Estimated by a model fitted to DFT

crystal, case, theory, migration barrier [eV]
polar orthorhombic hafnium oxide, "vacancy-mediated nitrogen diffusion on the oxygen sublattice, charge state -1", surrogate DFT-HSE06, 2.71
θ-alumina, "vacancy-mediated arsenic diffusion on the oxygen sublattice, charge state +3", ML-DFT-HSE06, 3.05